Estimated by a model fitted to DFT

Pt3Si(10-1) (C2/m) on a Ge(110) (Fd-3m) substrate by ML-estimated r2SCAN+rVV10 (remark: this method failed a lab check: work of separation) -> work of separation 2.66 J/m²
Pnma MoGe2(101) on C2/c Ta2O5(110) by ML-estimated r2SCAN+rVV10 (remark: this method failed a lab check: work of separation) -> work of separation 1.44 J/m²